Estimated by a model fitted to DFT

Within ML-HSE06, the In_Al-N_O pair in α-Al2O3 (remark: shallow levels aren't counted) is found to have a transition level above valence band (+4/+3) of 0.29 eV.

Hf on the O sublattice in the first coordination shell of substitutional Li on the Hf site in monoclinic HfO2 (space group P21/c) was studied in estimated HSE06 (remark: shallow levels aren't counted), where its transition level above valence band (-3/-4) equals 5.68 eV.